Rough figures, taken from calculations and perturbed at random.

The approximate HSE data give the change in the band offsets of In0.5Al0.5P relative to In0.5Ga0.5P for the In0.5Al0.5P/In0.5Ga0.5P(001) heterostructure with an interfacial P atom replaced by N (1.55 x 10^14 cm^-2) as 0.00 eV.
Approximate r²SCAN | Sc substituting for Al or Ga at the Al0.5Ga0.5As/GaAs(001) interface (0.78 x 10^14 cm^-2) | change in the band offsets of Al0.5Ga0.5As relative to GaAs | 0.02 eV
The approximate r²SCAN prediction for the segregation energy from bulk GaAs of In substituting for Al or Ga at the Al0.25Ga0.75As/GaAs(001) interface (0.78 x 10^14 cm^-2) is 0.0 eV.
In the approximate r²SCAN description of Re migration by the vacancy mechanism in Ag (Fm-3m, fcc, on Ag's site, paired with a vacancy of Ag) (remark: The lowest form has the vacancy as far from the guest as the definition allows, so they may repel, and be kept together only by the definition), the solute–vacancy binding energy Eb (Eb > 0 for attraction) is 0.09 eV.
The binding energy of the complex for neutral defects (positive means attraction) obtained with approximate HSE for the phosphorus–scandium complex (P(Si)–Sc(Si)) in 4H-silicon carbide is 3.57 eV.
Next is a vertical PtTe2/PdSe2 heterostructure of monolayers (remark: this method failed a lab check: barrier for holes), where approximate r2SCAN+rVV10 with HSE06 band edges puts the valence band lineup (bottom layer measured from the top layer) at -1.53 eV.
Here the solute–vacancy binding energy Eb (Eb > 0 for attraction) for Si migration by the vacancy mechanism in Ag (Fm-3m, fcc, on Ag's site, paired with a vacancy of Ag) is given by approximate r²SCAN as about 0.11 eV.
